formula; theory; remark; VBO (MgSe0.0625Te0.9375 − Cd0.6875Mg0.3125Te) [eV]
MgSe0.0625Te0.9375/Cd0.6875Mg0.3125Te on CdTe(001); ML-HSE06 + spin-orbit coupling; this method failed a lab check; -0.44